Estimates, from a fitted model

# ML-estimated optical dielectric constant; ML-estimated coefficient of thermal conductivity [W/(m K)]; ML-estimated Debye temperature θ_D [K]
Na3Ni3RhF12 = 2.14 1.9 400
Rb3Ir2F11 = 2.38 1.7 200
La0.92Y0.08Fe4P12 = 21.3 9 670
K5Si2F13 = 1.84 1.5 280
KBaF3 = 2.02 2.4 280
TlCl0.6Br0.4 = 5.1 0.42 130
Cl5ErZn = 3.06 1.0 180
MnGa4Fe2Bi2Se12 = 8.8 1.0 200
Na0.5Ag0.5F = 2.39 2.1 270
Ba2Tb2CuRu2O10 = 6.0 2.4 370
BaAl2S4 = 4.20 2.0 290
CdCl = 4.24 1.3 160
YB3F12 = 1.74 3.3 300
Gd2Cu0.3Co0.7O4 = 4.78 2.9 360
Eu4SSb2 = 9.5 1.3 200
Cs3CoHgBr8 = 3.47 0.38 120